Values estimated by a neural network for real and hypothetical materials (not calculations):

ML-r²SCAN run on Zr2MoPd (P4/mmm, no. 123) finished: total solar absorptance of an opaque surface = 39.2 %
ML-r²SCAN run on CrMnRhGe (F-43m, no. 216) finished: volume-specific absorption cross-section σ_abs/V of a small sphere in H₂O (400–700 nm) = 9.9 μm²/μm³
ML-r2SCAN+SOC run on K2SrP2O6 (C2/m) finished: spin-splitting energy ΔE (VB) = 0.00 meV
ML-HSE06 run on Hf2(CN2)N2 (P-3m1) finished: ρ_calc = 8.11 g cm⁻³
ML-r2SCAN+U run on CsCeNb2O7 (P4/mmm) finished: separation of the two highest valence bands in the VBM spin channel = 1.426 eV
ML-r²SCAN run on Y2InCu8Sn3W3 (Amm2, no. 38) finished: 66 component of the elastic stiffness tensor in Voigt notation = 71.3 GPa
ML-r²SCAN run on ordered Hf1.5Zr0.5S (R-3m, no. 166) finished: 33 component of the elastic stiffness tensor in Voigt notation = 220 GPa
ML-r²SCAN run on ordered Hf0.5Ti0.5NiPd2 (Cmmm, no. 65) finished: reflectivity at 550 nm = 59.0 %